According to ML-HSE06 hybrid DFT, the B_La defect in La2B8O15 (space group P2/c, #13) (remark: further charges may be stable) has a transition level ε(+/0) measured from the VBM of 1.1 eV. At the ML-DD-RSH-CAM level, the Cl_Te defect in SiTeO5 (space group Pna2_1, #33) (remark: further charges may be stable) shows a transition level ε(+/0) measured from the VBM of 2.8 eV. At the ML-HSE06 hybrid DFT level, the N_Al defect in Al3BiN4 (space group Pmn2_1, #31) (remark: further charges may be stable) shows a transition level ε(+/0) measured from the VBM of 1.2 eV. According to ML-r2SCAN with HSE06 band edges, the Y_Zn defect in ordered Mg0.5Zn0.5O (space group R-3m, #166) (remark: further charges may be stable) has a transition level ε(+/0) measured from the VBM of 4.5 eV. At the ML-HSE06 hybrid DFT level, interstitial Na in NaMgSbF8 (space group P1) (remark: further charges may be stable) shows a transition level ε(+/0) measured from the VBM of 6.1 eV. At the ML-r2SCAN with HSE06 band edges level, the S_i defect in ZnMgBaS3 (space group Cmcm, #63) (remark: further charges may be stable) shows a transition level ε(+/0) measured from the VBM of 0.5 eV. According to ML-HSE06 hybrid DFT, vanadium on the cadmium site in V2CdS6 (space group C2/m, #12) (remark: further charges may be stable) has a transition level ε(+/0) measured from the VBM of 0.5 eV. According to ML-HSE06 hybrid DFT, S on O's site in Ba2Ca(BO3)2 (space group C2/m) (remark: further charges may be stable) has a transition level ε(+/0) measured from the VBM of 0.9 eV. According to ML-HSE06 hybrid DFT, N on O's site in Zn2V2O7 (space group C2/c) (remark: further charges may be stable) has a transition level ε(+/0) measured from the VBM of 1.0 eV. According to ML-HSE06 hybrid DFT, the P_O defect in Ba3P2O6 (space group P-1, #2) (remark: further charges may be stable) has a transition level ε(+/0) measured from the VBM of 1.4 eV. At the ML-r2SCAN+rVV10 with HSE06 band edges level, the S_Si defect in GeSiS3 (space group P2_1/c, #14) (remark: further charges may be stable) shows a transition level ε(+/0) measured from the VBM of 0.6 eV.